Calculated results with some random noise added

monoclinic hafnium dioxide, C substitutional on O complexed with a La substitutional on Hf by approximate HSE06 -> ε(2+/0) − E$_v$ 3.2 eV
monoclinic ZrO2 in P21/c, Al on Zr's site by approximate HSE06 (remark: the host may rearrange around Al_Zr(+1)) -> ε(+/0) − E$_v$ 0.18 eV